Learned estimates of DFT results for real and hypothetical materials (not simulated directly)

Calculations on NiGaMoO4 (space group Imma) with ML-r2SCAN+U yield a modulus of rigidity of 71 GPa.

Calculations on P63/mmc Ti(0001) on Fd-3m Fe3O4(111) with ML-r2SCAN+rVV10 (remark: this method failed a lab check) yield an ideal work of separation of 4.48 J m⁻².

With ML-r2SCAN with HSE06's shift, we obtain for non-crystalline B17.4Te15.9Hf2.9O63.8 (remark: a learned potential made the glass; this method failed a lab check) an estimated optical band gap E_g from the Tauc plot of 3.92 eV.

With ML-r²SCAN, we obtain for Ba2Cd2As2O (space group P63/mmc) a r2SCAN-calculated ε_inf of 9.4.

With ML-r²SCAN, we obtain for FrSc2Ti2N5 (space group R-3m) a modulus of rigidity of 97 GPa.

Calculations on cubic PbSe(110) on tetragonal CuInS2(101) with ML-r2SCAN+rVV10 with HSE06 band edges yield a valence band offset of PbSe with respect to CuInS2 of 0.32 eV.

Calculations on KNaZrF6 (space group P312) with ML-r²SCAN yield a modulus of rigidity of 11.4 GPa.

With ML-r2SCAN+rVV10, we obtain for K2SeS2 (space group Cmc21) a modulus of rigidity of 13.5 GPa.

With ML-r2SCANh, we obtain for ZnHf3O7 (space group R3) a static relative permittivity of 21.9.

With ML-r2SCAN+rVV10 with HSE06 band edges, we obtain for the TiAl(101)/rutile-structured SiO2(110) interface a Schottky barrier to the conduction band of 3.37 eV.

With ML-r2SCAN+rVV10, we obtain for non-crystalline Zr17.8Al8.5Zn7.1Hf3.7O62.9 (remark: a learned potential made the glass) a mass per unit volume of 5.55 g/cm³.

Calculations on PbHf0.25Ti0.75O3/KTaO3 on La0.5Bi0.5ScO3(001) with an ML model of a dielectric-dependent hybrid with spin–orbit coupling (remark: this method failed a lab check) yield a valence band offset of PbHf0.25Ti0.75O3 with respect to KTaO3 of 0.91 eV.